Estimated by a model fitted to DFT

hexagonal LaZn5(10-10)/triclinic CaGe2O5(100) stack; ML-estimated r²SCAN+rVV10 (remark: this method failed a lab check: work of separation); ideal work of separation (W_sep): 1.17 J/m2
hexagonal Dy(0001)/tetragonal VNi3(001) stack; ML-estimated r²SCAN+rVV10; ideal work of separation (W_sep): 3.97 J/m2
Cmcm Hf3AlN(001) on Fm-3m Pd(111); ML-estimated r²SCAN+rVV10; ideal work of separation (W_sep): 4.81 J/m2
Imma Ca3GeO(121) on P-43m Cu3TaS4(110); ML-estimated r²SCAN+rVV10; ideal work of separation (W_sep): 1.47 J/m2
α-Pt2Si(100)/orthorhombic SrSn(001) stack; ML-estimated r²SCAN+rVV10; ideal work of separation (W_sep): 1.98 J/m2
CrB-type TaB(010)/monoclinic SrBi2O4(100) stack; ML-estimated r²SCAN+rVV10 (remark: this method failed a lab check: work of separation); ideal work of separation (W_sep): 2.05 J/m2
Ru(0001) bonded to orthorhombic perovskite-type YAlO3(001); ML-estimated r²SCAN+rVV10 (remark: this method failed a lab check: a work of adhesion's change between two substrates); separation work: 1.78 J/m2
fcc Al(111)/hexagonal MnSb(10-10) stack; ML-estimated r²SCAN+rVV10; ideal work of separation (W_sep): 1.36 J/m2
L12 HfIr3(111)/orthorhombic LaRh(001) stack; ML-estimated r²SCAN+rVV10; ideal work of separation (W_sep): 3.21 J/m2
monoclinic TaS3(10-2)/trigonal Sm2O2S(0001) stack; ML-estimated r²SCAN+rVV10 (remark: this method failed a lab check: work of separation); ideal work of separation (W_sep): 0.42 J/m2
cementite-type Cr3C(011)/cubic ZrMo2(100) stack; ML-estimated r²SCAN+rVV10; ideal work of separation (W_sep): 4.95 J/m2
MAX-phase Ti2GaN(0001)/orthorhombic Fe3C(010) stack; ML-estimated r²SCAN+rVV10; ideal work of separation (W_sep): 4.9 J/m2